Output of a DFT surrogate

At the ML-r2SCAN level, triclinic Na7BaMg8O15N (P1, No. 1) shows a predicted band gap of 1.74 eV.

At the ML-RPBE level, the (103) surface plane of tetragonal LaCu2Ge2 (I4/mmm, No. 139) shows an adsorption energy of CH3 calculated with the RPBE functional of 0.84 eV.

At the ML-r2SCAN with HSE06 band edges level, Al on Sc's site in ScN (Fm-3m) (in the growth that favours it most) (remark: further charges may be stable) shows a midgap formation energy of 1.28 eV.

According to ML-r2SCAN+rVV10 with HSE06 band edges, the tetragonal zirconia-type zirconia(001)/scandium trialuminide (111) interface has an electron barrier height of 0.97 eV.

At the ML-r2SCAN with HSE06 band edges level, In_Sn in rhombohedral KInSnP2 (R3m, No. 160) (remark: further charges may be stable) shows a (+1/0) charge transition level above the VBM of 0.11 eV.

At the ML-r2SCAN level, the (11-26) surface plane of rhombohedral MgHf2C (R-3m, No. 166) shows an electron work function of 3.65 eV.

At the ML-DD-RSH-CAM level, Tm_Ba in trigonal BaCu2GeSe4 (P3_121, No. 152) (remark: further charges may be stable; 4f levels left out) shows a (+1/0) charge transition level above the VBM of 1.98 eV.

According to ML-DD-RSH-CAM, C on P's site in ZnIn2SnP4 (I-42m) (remark: further charges may be stable) has a (0/−1) charge transition level above the VBM of 0.03 eV.